Output of a DFT surrogate for materials that may not exist (not calculations):

a-SiO2/a-HfO2 interface with Al–Ge oxide interlayer (cation ratio 75:25) by ML-r2SCAN (remark: a learned potential made the glass; this method failed a lab check; the HfO2 is largely crystalline) -> Vt shift 0.176 V
amorphous SiO2/HfO2 with an oxide layer of 50% Ce and 50% Te by ML-r2SCAN (remark: a learned potential made the glass; this method failed a lab check; the HfO2 is largely crystalline) -> Vt shift -0.630 V
amorphous SiO2/HfO2 with a dipole layer of Nb oxide (3.6×10¹⁴ cations/cm²) by ML-r2SCAN (remark: a learned potential made the glass; this method failed a lab check; the HfO2 is largely crystalline) -> Vt shift -0.238 V
amorphous SiO2/HfO2 with an oxide layer of 50% Mg and 50% W by ML-r2SCAN (remark: a learned potential made the glass; this method failed a lab check; the HfO2 is largely crystalline) -> Vt shift -0.200 V
a-SiO2/a-HfO2 interface with Pm–Zr oxide interlayer (cation ratio 75:25) by ML-r2SCAN (remark: a learned potential made the glass; this method failed a lab check; the HfO2 is largely crystalline) -> Vt shift -0.441 V
amorphous SiO2/HfO2 with an oxide layer of 75% Nb and 25% Cs by ML-r2SCAN (remark: a learned potential made the glass; this method failed a lab check; the HfO2 is largely crystalline) -> Vt shift -0.782 V
amorphous SiO2/HfO2 with an oxide layer of 75% Nb and 25% Nd by ML-r2SCAN (remark: a learned potential made the glass; this method failed a lab check; the HfO2 is largely crystalline) -> Vt shift -0.239 V
a-SiO2/a-HfO2 interface with B–W oxide interlayer (cation ratio 75:25) by ML-r2SCAN (remark: a learned potential made the glass; this method failed a lab check; the HfO2 is largely crystalline) -> Vt shift -0.197 V
a-SiO2/a-HfO2 interface with Mg–Rb oxide interlayer (cation ratio 75:25) by ML-r2SCAN (remark: a learned potential made the glass; this method failed a lab check; the HfO2 is largely crystalline) -> Vt shift -0.859 V
a-SiO2/a-HfO2 interface with Cs–Mg oxide interlayer (cation ratio 50:50) by ML-r2SCAN (remark: a learned potential made the glass; this method failed a lab check; the HfO2 is largely crystalline) -> Vt shift -1.381 V
amorphous SiO2/HfO2 with a mixed-oxide dipole layer (50% Ac, 50% Ce, 3.6×10¹⁴ cations/cm²) by ML-r2SCAN (remark: a learned potential made the glass; this method failed a lab check; the HfO2 is largely crystalline) -> Vt shift -0.540 V
amorphous SiO2/HfO2 with a mixed-oxide dipole layer (50% La, 50% Na, 10.9×10¹⁴ cations/cm²) by ML-r2SCAN (remark: a learned potential made the glass; this method failed a lab check; the HfO2 is largely crystalline) -> Vt shift -1.200 V
a-SiO2/a-HfO2 interface with Sc–Ti oxide interlayer (cation ratio 50:50) by ML-r2SCAN (remark: a learned potential made the glass; this method failed a lab check; the HfO2 is largely crystalline) -> Vt shift -0.070 V
a-SiO2/a-HfO2 interface with La–V oxide interlayer (cation ratio 75:25) by ML-r2SCAN (remark: a learned potential made the glass; this method failed a lab check; the HfO2 is largely crystalline) -> Vt shift -0.502 V
amorphous SiO2/HfO2 with an oxide layer of 50% Po and 50% Ti by ML-r2SCAN (remark: a learned potential made the glass; this method failed a lab check; the HfO2 is largely crystalline) -> Vt shift -0.741 V
amorphous SiO2/HfO2 with an oxide layer of B, at 10.9×10¹⁴ cations/cm² by ML-r2SCAN (remark: a learned potential made the glass; this method failed a lab check; the HfO2 is largely crystalline) -> Vt shift -0.140 V
amorphous SiO2/HfO2 with an oxide layer of 75% V and 25% Tm by ML-r2SCAN (remark: a learned potential made the glass; this method failed a lab check; the HfO2 is largely crystalline) -> Vt shift -0.159 V
amorphous SiO2/HfO2 with an oxide layer of 75% Ce and 25% P by ML-r2SCAN (remark: a learned potential made the glass; this method failed a lab check; the HfO2 is largely crystalline) -> Vt shift -0.562 V
a-SiO2/a-HfO2 interface with Zr–Pm oxide interlayer (cation ratio 75:25) by ML-r2SCAN (remark: a learned potential made the glass; this method failed a lab check; the HfO2 is largely crystalline) -> Vt shift -0.211 V
a-SiO2/a-HfO2 interface with Yb–Lu oxide interlayer (cation ratio 75:25) by ML-r2SCAN (remark: a learned potential made the glass; this method failed a lab check; the HfO2 is largely crystalline) -> Vt shift -0.262 V
a-SiO2/a-HfO2 interface with Ac–Cs oxide interlayer (cation ratio 75:25) by ML-r2SCAN (remark: a learned potential made the glass; this method failed a lab check; the HfO2 is largely crystalline) -> Vt shift -0.901 V
amorphous SiO2/HfO2 with an oxide layer of 75% Yb and 25% Mo by ML-r2SCAN (remark: a learned potential made the glass; this method failed a lab check; the HfO2 is largely crystalline) -> Vt shift -0.145 V
amorphous SiO2/HfO2 with an oxide layer of 75% Y and 25% Th by ML-r2SCAN (remark: a learned potential made the glass; this method failed a lab check; the HfO2 is largely crystalline) -> Vt shift -0.380 V
amorphous SiO2/HfO2 with an oxide layer of 75% Pa and 25% Al by ML-r2SCAN (remark: a learned potential made the glass; this method failed a lab check; the HfO2 is largely crystalline) -> Vt shift -0.107 V